Estimates, from a fitted model

# ML-estimated fundamental band gap [eV]; ML-estimated polycrystalline Young's modulus [GPa]; ML-estimated melting point [K]; ML-estimated thermal conductivity κ [W/(m K)]
Nb0.8Hf0.2S3 | 1.15, 54, 1219, 1.73
Cs1.95Hg6Rb0.05S7 | 1.60, 35.3, 951, 0.52
Ca0.6Sr1.4MgSi2O7 | 6.87, 122, 1803, 1.83
Tm6Mg3As4Se18 | 1.40, 64, 1254, 0.90
MnBa2O4 | 1.39, 117, 1761, 1.65
Hf0.6Zr0.4PbS3 | 1.42, 55, 1387, 0.86
ZnTe0.85Se0.15 | 2.16, 64, 1516, 5.01
NaCuS | 1.90, 65, 1155, 1.55
CdSe0.99O0.01 | 1.70, 41.6, 1482, 5.3
NaGaSe2 | 2.93, 36.8, 1042, 1.62
ReAg5O6 | 1.47, 50.1, 957, 1.01
CoSi2(ON)2 | 3.51, 194, 1784, 9.0
TbMn4B3O10 | 4.12, 130, 1638, 2.57
CsZr0.2W1.8O6 | 3.40, 95, 1334, 1.59
Tl3B0.92Ga0.08Se3 [P21/m, no. 11] | 1.37, 20.5, 696, 0.434
La1.5Gd0.5CrO6 | 2.53, 101, 1768, 2.73